* HfMoOCSe2 (P2_1, No. 4): ML-HSE06, on the structure from r2SCAN+rVV10 HSE06 electronic dielectric constant 10
* Ti2V4SnO16 (P1, No. 1): ML-HSE06, on the structure from r2SCAN clamped-ion dielectric permittivity ε(∞) 4.5
* La5In3Ga3Sb3O24 (P31m, No. 157): ML-DFT (r2SCAN) clamped-ion dielectric permittivity ε(∞) 4.2
* LaTa2O5N (P2_1, No. 4): ML-hybrid DFT (HSE06) clamped-ion dielectric permittivity ε(∞) 5.2
* CsAlMo2O8 (P-3, No. 147): ML-r2SCAN+U and HSE06 clamped-ion dielectric permittivity ε(∞) 2.8
* LaSc3O6 (P2_1/c, No. 14): ML-hybrid DFT (HSE06) clamped-ion dielectric permittivity ε(∞) 4.2
* BiGa3(BO3)4 (R32, No. 155): ML-hybrid DFT (HSE06) clamped-ion dielectric permittivity ε(∞) 3.6
* Fe2Mo3S8 (P6_3mc, No. 186): ML-hybrid DFT (HSE06) clamped-ion dielectric permittivity ε(∞) 13
* HfV6Te8 (P-3m1, No. 164): ML-DFT (r2SCAN) clamped-ion dielectric permittivity ε(∞) 14
* LaTaO4 (I4/mcm, No. 140): ML-hybrid DFT (HSE06) clamped-ion dielectric permittivity ε(∞) 3.8
* Hg3Y2O6 (I4/mmm, No. 139): ML-DFT (r2SCAN) ε_elec from r2SCAN 4.7
* AlSn3I5Cl4 (P-3, No. 147): ML-DFT (r2SCAN) ε_elec from r2SCAN 4.5
* MgMoO4·H2O (P-1, No. 2): ML-DFT (r2SCAN) clamped-ion dielectric permittivity ε(∞) 2.8
* Ca2MgUO6 (Fm-3m, No. 225): ML-DFT (r2SCAN) ε_elec from r2SCAN 4.0
* CsAl(NH2)4 (P4/n, No. 85): ML-r2SCAN and r2SCAN+rVV10 clamped-ion dielectric permittivity ε(∞) 2.7
* RbCeMg2Sn2Se6 (R-3m, No. 166): ML-r2SCAN and r2SCAN+rVV10 clamped-ion dielectric permittivity ε(∞) 7.6
* CsMoF4 (P2_1/c, No. 14): ML-r2SCAN+U and HSE06 clamped-ion dielectric permittivity ε(∞) 2.4
* In3Ga2Te2Au3S10 (P6_3/mmc, No. 194): ML-hybrid DFT (HSE06) clamped-ion dielectric permittivity ε(∞) 6.8
* Zr9Sc14Cd2O41 (C2/c, No. 15): ML-hybrid DFT (HSE06) clamped-ion dielectric permittivity ε(∞) 4.1
* Al2InGaSe6 (Pnma, No. 62): ML-DFT (r2SCAN) ε_elec from r2SCAN 6.0
* CsMg2SiGeS7 (P-1, No. 2): ML-r2SCAN and r2SCAN+rVV10 clamped-ion dielectric permittivity ε(∞) 4.0
* ordered Mg0.75Hg0.25S2 (Cm, No. 8): ML-hybrid DFT (HSE06) clamped-ion dielectric permittivity ε(∞) 5.4
* ZnGa2S4 (I-4): ML-hybrid DFT (HSE06) clamped-ion dielectric permittivity ε(∞) 5.2
* Sb(WO3)Cl (Pnma, No. 62): ML-hybrid DFT (HSE06) clamped-ion dielectric permittivity ε(∞) 5.0